Neural-network predictions

compound; space group; functional; ħω_p [eV]
Mg-Cu-In compound Mg2Cu3In; P63/mmc; ML-DFT (r2SCAN); 5.63
Au8Zn3; C2/m; ML-DFT (r2SCAN); 7.38